Rough figures, taken from calculations and perturbed at random

| crystal | symmetry | case | method | remark | result |
|---|---|---|---|---|---|
| monoclinic hafnia | - | (C_{O}–F_{O}) defect complex | approximate HSE | - | E(2+/-) - E_VBM 2.7 eV |
| rutile GeO2 | P42/mnm | F on O's site next to a vacancy of Ge | approximate HSE | F_O–v_Ge(+1) can rearrange into a lower defect; the host may rearrange around F_O–v_Ge(+1); the host may rearrange around F_O–v_Ge(0); F_O–v_Ge can rearrange into a lower defect | E(+/0) - E_VBM 1.27 eV |
| wurtzite gallium(III) nitride | P6_3mc | (Be_{Ga}–Fe_{Ga}) defect complex | approximate HSE | - | E(0/-) - E_VBM 0.62 eV |
| cubic yttria | - | (V_{O}–V_{O}) defect complex | approximate HSE | at or just beyond a band edge in HSE06 | E(-/3-) - E_VBM 5.48 eV |
| bixbyite In2O3 | Ia-3 | O vacancy | approximate HSE | at or just beyond a band edge in HSE06 | E(+/0) - E_VBM 3.01 eV |
| β-gallium(III) oxide | - | (Be_{Ga}–V_{Ga}) defect complex | approximate HSE | Be_Ga–v_Ga can rearrange into a lower defect | E(2-/3-) - E_VBM 2.58 eV |
| 4H-silicon carbide | - | (B_{C}–O_{C}) defect complex | approximate HSE | - | E(+/0) - E_VBM 2.39 eV |
| diamond cubic Si | Fd-3m | Ga on Si's site next to a vacancy of Si | approximate HSE | - | E(0/-) - E_VBM 0.73 eV |